Machine-learning estimates, not calculations

film of LaMg(100) on MoB2(10-14) by ML-r2SCAN+rVV10 -> work of separation 2.7 J/m^2
Pnma MoGe2(100) on Cmcm TaB(111) by ML-r2SCAN+rVV10 -> work of separation 3.2 J/m^2
Ti(0001) on ReB2(11−20) (rhenium diboride structure) by ML-r2SCAN+rVV10 (remark: this method has passed no lab check, and failed one on pairs that react) -> work of separation 6.1 J/m^2
I4/mmm Pt2Si(101) on P42/mnm IrO2(100) by ML-r2SCAN+rVV10 -> work of separation 2 J/m^2
Sr(001) bonded to Ti5Si3(10−10) by ML-r2SCAN+rVV10 (remark: this method has passed no lab check, and failed one on pairs that react) -> work of separation 1.7 J/m^2
P3121 BaZnO2(01-12) on Pm-3m KZnF3(110) by ML-r2SCAN+rVV10 -> work of separation 1.2 J/m^2
film of VH2(111) on NiSi2(110) by ML-r2SCAN+rVV10 -> work of separation 2.1 J/m^2
Y(0001) bonded to TiSi(001) by ML-r2SCAN+rVV10 (remark: this method has passed no lab check, and failed one on pairs that react) -> work of separation 2.8 J/m^2
film of ZrC(100) on Pd7Se2(10-1) by ML-r2SCAN+rVV10 -> work of separation 2.7 J/m^2
film of PtTe2(0001) on Cu3Ge(001) by ML-r2SCAN+rVV10 -> work of separation 1.1 J/m^2
film of B6O(01-12) on La2Sn2O7(100) by ML-r2SCAN+rVV10 -> work of separation 1.9 J/m^2
film of ZrRu(100) on HoTe(100) by ML-r2SCAN+rVV10 -> work of separation 2.6 J/m^2
film of ScB2(10-11) on GaSb(110) by ML-r2SCAN+rVV10 (remark: this method failed a lab check: work of separation) -> work of separation 1.4 J/m^2
Pm-3m ScPt(110) on P63/mmc Zr(10-10) by ML-r2SCAN+rVV10 -> work of separation 3 J/m^2
film of ThN(100) on Pd3S(001) by ML-r2SCAN+rVV10 -> work of separation 3.2 J/m^2
film of MgAl2C2(0001) on K2Te(110) by ML-r2SCAN+rVV10 -> work of separation 0.4 J/m^2
film of SrHg(110) on GeSe(001) by ML-r2SCAN+rVV10 (remark: this method failed a lab check: work of separation) -> work of separation 1.2 J/m^2
Fm-3m Pt(111) on R-3m BaSiF6(11-20) by ML-r2SCAN+rVV10 (remark: this method failed a lab check: work of separation) -> work of separation 0.4 J/m^2
film of RuAl(111) on LaNi2(100) by ML-r2SCAN+rVV10 -> work of separation 3.9 J/m^2
Fd-3m HfMo2(100) on Fm-3m La(100) by ML-r2SCAN+rVV10 -> work of separation 3.6 J/m^2
P4/mbm Hf3Si2(110) on R-3m GeSb2Te4(0001) by ML-r2SCAN+rVV10 (remark: this method failed a lab check: work of separation) -> work of separation 2.5 J/m^2
film of YSi(001) on YbSi2(11-20) by ML-r2SCAN+rVV10 -> work of separation 1.6 J/m^2
film of BaNiO3(10-10) on hexagonal MoTe2(0001) by ML-r2SCAN+rVV10 -> work of separation 0.3 J/m^2
film of Nb3Pt(110) on Os(0001) by ML-r2SCAN+rVV10 -> work of separation 5.5 J/m^2
film of ScRh3(110) on CaPtF6(01-12) by ML-r2SCAN+rVV10 (remark: this method failed a lab check: work of separation) -> work of separation 2.8 J/m^2
P42/mnm IrO2(101) on Fd-3m ZrMo2(100) by ML-r2SCAN+rVV10 -> work of separation 5.2 J/m^2
film of FePt(101) on BeTe(111)B by ML-r2SCAN+rVV10 (remark: this method failed a lab check: work of separation) -> work of separation 1.1 J/m^2
film of Ti5Si3(10-10) on MgGeN2(010) by ML-r2SCAN+rVV10 (remark: this method failed a lab check: work of separation) -> work of separation 3.1 J/m^2
film of Ti6Ge5(011) on PbI2(0001) [4H polytype] by ML-r2SCAN+rVV10 (remark: this method failed a lab check: work of separation) -> work of separation 1 J/m^2
film of ZrN(100) on AgGaS2(110) by ML-r2SCAN+rVV10 (remark: this method failed a lab check: work of separation) -> work of separation 1.4 J/m^2
Fm-3m Cu(111) on Pna21 ZnSiN2(100) by ML-r2SCAN+rVV10 (remark: this method failed a lab check: work of separation) -> work of separation 2 J/m^2
P63/mmc Re(0001) on P63/mmc AgCoO2(0001) by ML-r2SCAN+rVV10 (remark: this method failed a lab check: work of separation) -> work of separation 2.7 J/m^2